ML estimates for known or invented materials (not simulated directly):

Mn$_{2}$CrPO$_{6}$ (P2$_{1}$/m) by ML-r²SCAN+U -> hydrostatic bulk modulus 153 GPa
MgIn$_{5}$Ge$_{2}$ (I4/mmm) by ML-r²SCAN -> interband ε$_{2}$ at 1.5 eV 42.1
monoclinic ordered K0.25Rb0.75LiTe (P2/m, monoclinic) by ML-HSE06 -> predicted fundamental gap including spin–orbit effects 2.79 eV
SrCa$_{2}$ZnS$_{4}$O$_{12}$ (I$\bar{4}$2m) by ML-r²SCAN + SOC -> spin splitting ΔE$_{VB}$ 0.02 meV